Task: estimate the ML-r²SCAN+D3 result for a-As$_{46}$Ga$_{10}$S$_{44}$ (remark: a learned potential made the glass).
Answer: ΔE$_f$ -0.15 eV/atom

Q: What does ML-r2SCAN give for a-AlO$_x$N$_y$ (N/(N+O) = 0.17) (remark: a learned potential made the glass)?
A: The ΔE$_f$ is -2.73 eV/atom.

Q: What does ML-r²SCAN+D3 give for a-As$_{11}$Se$_{89}$ (remark: a learned potential made the glass)?
A: The ΔE$_f$ is 0.07 eV/atom.

Q: What does ML-r2SCAN give for a-Si$_{0.6}$Al$_{0.28}$Sc$_{0.12}$O$_{1.8}$ (remark: a learned potential made the glass)?
A: The ΔE$_f$ is -3.05 eV/atom.

Task: estimate the ML-r2SCAN result for amorphous Sb58Mg42 oxide (remark: a learned potential made the glass).
Answer: ΔE$_f$ -2.23 eV/atom

Q: What does ML-r²SCAN+D3 give for a-Ge$_{32}$S$_{53}$Te$_{15}$ (remark: a learned potential made the glass)?
A: The ΔE$_f$ is -0.19 eV/atom.

Q: What does ML-r2SCAN give for a-Ta$_{0.32}$Si$_{0.29}$La$_{0.22}$Ti$_{0.17}$O$_{2.05}$ (remark: a learned potential made the glass)?
A: The ΔE$_f$ is -3.14 eV/atom.

Task: estimate the ML-r2SCAN result for amorphous Ge68Y32 oxynitride with 14% N (remark: a learned potential made the glass).
Answer: ΔE$_f$ -2.36 eV/atom

Q: What does ML-r²SCAN+D3 give for a-Ge$_6$S$_{71}$Si$_{23}$ (remark: a learned potential made the glass)?
A: The ΔE$_f$ is -0.49 eV/atom.

Q: What does ML-r²SCAN+D3 give for a-Ga$_{15}$Ge$_{17}$S$_{25}$Sb$_{20}$Se$_{23}$ (remark: a learned potential made the glass)?
A: The ΔE$_f$ is -0.28 eV/atom.

Task: estimate the ML-r²SCAN+D3 result for a-As$_{41}$Ga$_{21}$Se$_{38}$ (remark: a learned potential made the glass).
Answer: ΔE$_f$ -0.24 eV/atom

Task: estimate the ML-r²SCAN+D3 result for a-Ge$_{27}$Se$_{35}$Te$_{38}$ (remark: a learned potential made the glass).
Answer: ΔE$_f$ -0.05 eV/atom